tetragonal Tm6Mg10Ni3Sn6S32 (space group I-4m2, no. 119) / ML-r2SCAN meta-GGA / maximum plasma energy ħω_p: 0.64 eV